Machine-learning estimates, not calculations

{"formula": "m-HfO2", "case": "nearest-neighbor As_O–Nb_Hf pair", "xc": "ML-HSE06 hybrid DFT", "remark": "shallow levels aren't counted", "E(8+/6+) - E_VBM [eV]": 0.74}
{"formula": "4H-SiC", "sg": "P63mc", "case": "Cl on C's site next to interstitial N", "xc": "surrogate HSE06 hybrid DFT", "association energy (neutral pair from neutral constituents, energy released on pairing) [eV]": 2.24}